{"compound": "zinc molybdenum oxide (ZnMoO₄)", "space_group": "F4̄3m, No. 216", "method": "ML-HSE06", "predicted VBM–CBM gap [eV]": 5.86}
{"compound": "Ba4Na2SnP5", "space_group": "C2/m", "method": "ML-HSE06", "predicted VBM–CBM gap [eV]": 0.62}